ML-r2SCAN predicts that FeW23N48 (P1) has a high-frequency dielectric constant of 9.5.
ML-r2SCAN with HSE06's shift predicts that Al0.48Si0.45B0.07O1.72 glass (remark: a learned potential made the glass; this method failed a lab check) has an estimated E_Tauc of 6.38 eV.